| Formula | Space group | Functional | Result |
|---|---|---|---|
| Be8 Ge1 Te12 Zn3 | P-6, #174 | ML-r2SCAN meta-GGA | electronic dielectric permittivity εel (r2SCAN meta-GGA) 8.1 |
| Cd2Sn3O8 | Cc | ML-r2SCANh | high-frequency dielectric constant ε∞ 3.87 |
| As1 Ca4 Li2 N3 Na2 | P-1, #2 | ML-r2SCAN meta-GGA | electronic dielectric permittivity εel (r2SCAN meta-GGA) 5.83 |
| Cd1 Cl3 Cs1 | Pnma, #62 | ML-HSE06 hybrid DFT | high-frequency dielectric constant ε∞ 3.01 |
| Ba1 O6 W1 Zr1 | P-31c, #163 | ML-r2SCAN meta-GGA | high-frequency dielectric constant ε∞ 3.87 |
| Cl1 O8 P1 Si2 Y4 | P2_1/m, #11 | ML-r2SCAN meta-GGA | high-frequency dielectric constant ε∞ 4.15 |
| Ba5 Bi2 O8 Te3 | Pmma, #51 | ML-r2SCAN meta-GGA | electronic dielectric permittivity εel (r2SCAN meta-GGA) 6.22 |
| B2 O6 Rb1 V1 | Pmn2_1, #31 | ML-HSE06 hybrid DFT | high-frequency dielectric constant ε∞ 2.83 |